ML-r2SCAN+rVV10 predicts that the tantalum sulfide Ta2S5 in R-3m, no. 166 has a predicted band-gap energy of 0.00 eV.